ML-r2SCAN predicts that Pt3V on amorphous ZrO2 (remark: a learned potential made the glass) has a rigid work of separation of 2.20 J m⁻². ML-r2SCAN+U predicts that SrV13O18 (P1) (remark: without LO-TO splitting) has a highest Γ-point phonon frequency of 648 cm⁻¹. ML-r2SCAN gives W3DyN (Pm-3m) a ΔH_f of -0.33 eV/atom. ML-r2SCAN predicts that amorphous N59La41 oxide (remark: a learned potential made the glass) has a static k value of 14.0. an ML model of a dielectric-dependent hybrid + SOC predicts that La0.5Bi0.5ScO3/SrZr0.75Hf0.25O3 on a (001) Ca0.5Pb0.5HfO3 substrate (remark: this method failed a lab check) has a conduction band discontinuity ΔE_c (positive if higher in SrZr0.75Hf0.25O3) of 0.96 eV. ML-DD-RSH-CAM gives Ni incorporated on the Zn sublattice (Ni_Zn) in monoclinic As2S6Zn (C2/c, monoclinic) (remark: further charges may be stable) a transition level ε(0/−1) measured from the VBM of 2.14 eV. ML-HSE06 predicts that I on C's site in LiB13C2 (Imma) (remark: further charges may be stable) has a transition level ε(+1/0) measured from the VBM of 1.85 eV. ML-r2SCAN+rVV10 gives rhombohedral GeKRhS3Se (R-3, rhombohedral) (remark: without LO-TO splitting) a highest Γ-point phonon frequency of 399 cm⁻¹.